- ThRh₂Zn₄ [I4/mmm], (321) facet: ML-DFT-r2SCAN workfunction 3.7 eV